Estimated by a model fitted to DFT

1. silicon-I, Ag on a lattice site complexed with Bi on a lattice site (AgSi–BiSi): ML-predicted HSE06 (remark: shallow levels aren't counted) ε(+/0) − E_v 0.33 eV
2. Cu2O [Pn-3m], Be on Cu's site next to Ni on Cu's site: estimated HSE06 E_bind (Fermi energy at mid-gap, energy released on pairing) 0.13 eV